ML-r²SCAN+rVV10 predicts that amorphous Nb2O5-SiO2-HfO2 (molar ratio 69.5:20.3:10.2) (remark: a learned potential made the glass) has a formation energy per atom (E_form) of -2.9 eV/atom.
ML-r²SCAN+rVV10 predicts that amorphous Hf48Ta32Si20 oxide (remark: a learned potential made the glass) has a formation energy per atom (E_form) of -3.3 eV/atom.
ML-r²SCAN predicts that amorphous Fe55Al31Au14 (remark: a learned potential made the glass) has a formation energy per atom (E_form) of -0.1 eV/atom.
ML-r²SCAN+rVV10 predicts that amorphous SnO2-GeO2-Ga2O3-ZnO (molar ratio 78.5:12.6:4.7:4.2) (remark: a learned potential made the glass) has a formation energy per atom (E_form) of -1.7 eV/atom.
ML-r²SCAN+rVV10 gives amorphous Si93Sr7 oxynitride with 33% N (remark: a learned potential made the glass) a formation energy per atom (E_form) of -2.3 eV/atom.
ML-r²SCAN+rVV10 gives amorphous Hf0.79Al0.14Y0.07O0.81N0.72 (remark: a learned potential made the glass) a formation energy per atom (E_form) of -2.7 eV/atom.
ML-r²SCAN+rVV10 gives amorphous Mo71B29 oxynitride with 7% N (remark: a learned potential made the glass) a formation energy per atom (E_form) of -2.2 eV/atom.
ML-r²SCAN+rVV10 gives amorphous Al0.51Ta0.49O1.68N0.21 (remark: a learned potential made the glass) a formation energy per atom (E_form) of -2.9 eV/atom.
ML-r²SCAN+rVV10 gives amorphous P2O5-In2O3-Al2O3 (molar ratio 69:27:4) (remark: a learned potential made the glass) a formation energy per atom (E_form) of -2.3 eV/atom.
ML-r²SCAN+rVV10 predicts that amorphous Si64Nb24Ge12 oxide (remark: a learned potential made the glass) has a formation energy per atom (E_form) of -2.8 eV/atom.
ML-r²SCAN+rVV10 predicts that amorphous Si0.7Al0.3O0.91N0.63 (remark: a learned potential made the glass) has a formation energy per atom (E_form) of -2.2 eV/atom.
ML-r²SCAN+rVV10 predicts that amorphous Ti69Ta31 oxide (remark: a learned potential made the glass) has a formation energy per atom (E_form) of -3.2 eV/atom.
ML-r²SCAN+rVV10 predicts that amorphous Se42Ga32Sb26 (remark: a learned potential made the glass) has a formation energy per atom (E_form) of -0.4 eV/atom.
ML-r²SCAN+rVV10 gives amorphous Al80Hf20 oxide (remark: a learned potential made the glass) a formation energy per atom (E_form) of -3.3 eV/atom.
ML-r²SCAN+rVV10 predicts that amorphous N24Si76 (density 2.261 g/cm³) (remark: a learned potential made the glass) has a formation energy per atom (E_form) of -0.2 eV/atom.
ML-r²SCAN+rVV10 gives amorphous Si0.46In0.33Ca0.21O1.39N0.15 (remark: a learned potential made the glass) a formation energy per atom (E_form) of -2.5 eV/atom.
ML-r²SCAN+rVV10 gives amorphous Si0.56Ca0.27La0.09B0.08O0.66N0.66 (remark: a learned potential made the glass) a formation energy per atom (E_form) of -2.2 eV/atom.
ML-r²SCAN+rVV10 gives amorphous MgO-SiO2-Ta2O5 (molar ratio 65.6:23.3:11.1) (remark: a learned potential made the glass) a formation energy per atom (E_form) of -3.0 eV/atom.
ML-r²SCAN gives amorphous Fe67Al33 (remark: a learned potential made the glass) a formation energy per atom (E_form) of -0.1 eV/atom.
ML-r²SCAN+rVV10 predicts that amorphous Se42Ge32Ga19Ag7 (remark: a learned potential made the glass) has a formation energy per atom (E_form) of -0.2 eV/atom.
ML-r²SCAN+rVV10 gives amorphous HfO2-La2O3-Sc2O3 (molar ratio 78:15.9:6.1) (remark: a learned potential made the glass) a formation energy per atom (E_form) of -3.8 eV/atom.
ML-r²SCAN+rVV10 predicts that amorphous La37In33K30 oxide (remark: a learned potential made the glass) has a formation energy per atom (E_form) of -2.6 eV/atom.
ML-r²SCAN+rVV10 predicts that amorphous Zr0.83Sr0.17O1.29N0.36 (remark: a learned potential made the glass) has a formation energy per atom (E_form) of -3.1 eV/atom.
ML-r²SCAN+rVV10 predicts that amorphous WO3-GeO2 (molar ratio 74:26) (remark: a learned potential made the glass) has a formation energy per atom (E_form) of -2.1 eV/atom.